Machine-learning estimates for possibly hypothetical materials (not calculations).

According to ML-HSE06 + SOC, the Mg0.3125Cd0.0625Zn0.625O/In0.0625Al0.625Ga0.3125N heterojunction, pseudomorphic on GaN(0001) (remark: this method failed a lab check) has a CBO (second layer − the first layer) of 0.66 eV.
According to an ML model of the study of a defect (r²SCAN, against HSE06's band edges), Al_Ti in ordered inverse spinel Zn2TiO4 (remark: further charges may be stable) has a defect formation energy at mid-gap under the most favorable growth conditions of 0.33 eV.
At the ML-r²SCAN level, a solid solution of niobium in molybdenum at a temperature of 400 K shows a ΔG_seg at grain boundaries of -0.19 eV.
According to ML-r²SCAN+rVV10, β-DyH2(111) on top of cubic LaMg(100) (remark: this method failed a lab check) has a W_sep of 1.12 J m⁻².
At the ML-r²SCAN level, pyrochlore Sn2Nb2O7 (temperature: 300) shows an isotopically pure average lattice thermal conductivity at room temperature (r2SCAN, BTE) of 1.34 W m⁻¹ K⁻¹.
At the ML-r²SCAN level, Er3Si5 in contact with BeTe(110) shows an interfacial energy of -0.17 J m⁻².
At the ML-HSEsol level, HgAl2GeAs4 [I-42m] shows an estimated Eg of 1.29 eV.
At the ML-r²SCAN level, melt-quenched amorphous S0.78Ge0.18As0.04 (remark: a learned potential made the glass) shows a static k value of 5.47.